ML-hybrid DFT (HSE06) gives a-Ga₀.₂₄As₀.₂₅S₀.₅₁ (remark: a learned potential made the glass) a predicted energy gap excluding band tails of 2.4 eV. ML-hybrid DFT (HSE06) gives a-Ge₀.₄₆Te₀.₃₁S₀.₂₃ (remark: a learned potential made the glass) a predicted energy gap excluding band tails of 1.5 eV.